Properties predicted by machine learning for real and hypothetical materials

We ran ML-r²SCAN on ZrPt5Al4 (space group P4/mmm) and found that its hyperbolic bandwidth is 0.00 eV. When VSeGe₂ (space group P4/nmm) is calculated with ML-r²SCAN, the hyperbolic bandwidth is 0.00 eV. We ran ML-r2SCAN+rVV10 on AuSb3S (space group P21/m) and found that its hyperbolic bandwidth is 0.00 eV. We ran ML-r²SCAN on Ni₃AgSi₆ (space group R3̄m) and found that its hyperbolic bandwidth is 0.04 eV. We ran ML-r²SCAN on Pd₄PtZn₅ (space group P4/mmm) and found that its hyperbolic bandwidth is 0.00 eV. We ran ML-r²SCAN on Ti₆Ge₅ (space group Ibam) and found that its hyperbolic bandwidth is 0.00 eV. We ran ML-r²SCAN on Ca5Ga2Zn (space group I4/mcm) and found that its hyperbolic bandwidth is 0.00 eV. We ran ML-r²SCAN on Ca2NiIr3Ge4 (space group P-4m2) and found that its hyperbolic bandwidth is 0.00 eV. When Sb₅Te₂ (space group C2/m) is calculated with ML-r²SCAN, the hyperbolic bandwidth is 0.00 eV. We ran ML-r²SCAN on Y3Al13CuAg (space group P4/mmm) and found that its hyperbolic bandwidth is 0.00 eV. When Ag3RuAu2Sn3 (space group P-62m) is calculated with ML-r²SCAN, the hyperbolic bandwidth is 0.00 eV. When Ni₉GaAl₂ (space group P4/mmm) is calculated with ML-r²SCAN, the hyperbolic bandwidth is 0.00 eV. We ran ML-r²SCAN on Pd₂LaS₃ (space group P3̄m1) and found that its hyperbolic bandwidth is 0.01 eV. When ErPtZn (space group P-62m) is calculated with ML-r²SCAN, the hyperbolic bandwidth is 0.00 eV. We ran ML-r²SCAN on RhIn₆Zn (space group P4/mmm) and found that its hyperbolic bandwidth is 0.00 eV. When In₃Sc (space group Pmmn) is calculated with ML-r²SCAN, the hyperbolic bandwidth is 0.00 eV. We ran ML-r²SCAN on Hf14Ti2Ge7B17Sb35Ir (space group P4mm) and found that its hyperbolic bandwidth is 0.00 eV. When Sr5Sb6 (space group P63/mcm) is calculated with ML-r²SCAN, the hyperbolic bandwidth is 0.01 eV. We ran ML-r²SCAN on CaY₃Zn₁₅Cu₂ (space group P2) and found that its hyperbolic bandwidth is 0.00 eV. We ran ML-r²SCAN on YTiPd₄Al₂ (space group P6̄m2) and found that its hyperbolic bandwidth is 0.00 eV. We ran ML-r²SCAN on W₃Mn₃B₄ (space group Amm2) and found that its hyperbolic bandwidth is 0.00 eV. When Sc₆BeIn₈Ir₂S₄ (space group P6̄m2) is calculated with ML-r²SCAN, the hyperbolic bandwidth is 0.00 eV. When HfRuPd (space group Pnma) is calculated with ML-r²SCAN, the hyperbolic bandwidth is 0.00 eV. We ran ML-r²SCAN on Mg2FeAu3Co4 (space group P-4m2) and found that its hyperbolic bandwidth is 0.00 eV. We ran ML-r²SCAN on Ca2Pd4Ga3Sb (space group P-4m2) and found that its hyperbolic bandwidth is 0.00 eV. When BaIr₃Si₂ (space group P6/mmm) is calculated with ML-r²SCAN, the hyperbolic bandwidth is 0.00 eV. When LaNiN₂ (space group R3m) is calculated with ML-r²SCAN, the hyperbolic bandwidth is 0.03 eV. When Mg₃LaIr (space group C222₁) is calculated with ML-r2SCAN+rVV10, the hyperbolic bandwidth is 0.00 eV. When CaMg₃Zn₂Cu₈Pt₆ (space group Immm) is calculated with ML-r²SCAN, the hyperbolic bandwidth is 0.00 eV. We ran ML-r²SCAN on LaZrScN3 (space group C2/m) and found that its hyperbolic bandwidth is 0.00 eV. We ran ML-r²SCAN on Al₂PdGe₃ (space group C2/c) and found that its hyperbolic bandwidth is 0.00 eV. We ran ML-r²SCAN on Zr₃NiIr₂Ga₂Al (space group Amm2) and found that its hyperbolic bandwidth is 0.03 eV.